Surrogate-model predictions

Crystal  Method  Remark  Ideal work of separation [J/m2]
film of Cu(111) on Bi<sub>2</sub>O<sub>3</sub>(010)  surrogate r²SCAN+rVV10  this method failed a lab check: work of separation  0.69
P6222 NbGe2(10-10) on Pnnm PtGe2(110)  surrogate r²SCAN+rVV10  -  2.28
film of ZnO(10-10) on Cs<sub>2</sub>S<sub>3</sub>(110)  surrogate r²SCAN+rVV10  -  0.44
film of NdPt<sub>2</sub>(111) on Mo<sub>5</sub>Ge<sub>3</sub>(101)  surrogate r²SCAN+rVV10  -  3.54
film of Nb<sub>2</sub>C(011) on Fe(100)  surrogate r²SCAN+rVV10  -  3.56
P63/mmc Hf(10-10) on I4/mmm Ba2PbO4(001)  surrogate r²SCAN+rVV10  this method failed a lab check: work of separation  3.11
film of CuAl<sub>2</sub>(211) on NdGa<sub>2</sub>(10-12)  surrogate r²SCAN+rVV10  -  2.43
C2/m Nb2Se(100) on R-3m Pt3Te4(0001)  surrogate r²SCAN+rVV10  -  1.12
film of ZrTe(10-10) on Cu<sub>3</sub>TaSe<sub>4</sub>(100)  surrogate r²SCAN+rVV10  this method failed a lab check: work of separation  0.64
film of Pd(111) on MgAg(110)  surrogate r²SCAN+rVV10  -  3.35
Pb(001)/N-terminated ε-TaN-type TaN(11−21) interface  surrogate r²SCAN+rVV10  this method has passed no lab check, and failed one on pairs that react  1.12
R-3c NaNO3(0001) on P6322 BaAl2O4(0001)  surrogate r²SCAN+rVV10  -  0.63
film of Nb<sub>3</sub>Ge(111) on NiSi<sub>2</sub>(111)  surrogate r²SCAN+rVV10  -  3.6
film of CuMnAs(100) on Sr(10-10)  surrogate r²SCAN+rVV10  -  1.63
film of TiB(101) on Pt<sub>2</sub>Si<sub>3</sub>(10-10)  surrogate r²SCAN+rVV10  -  4.22
Fe(110)/Bi<sub>2</sub>O<sub>3</sub>(010) interface  surrogate r²SCAN+rVV10  this method failed a lab check: a work of adhesion's change between two substrates  1.35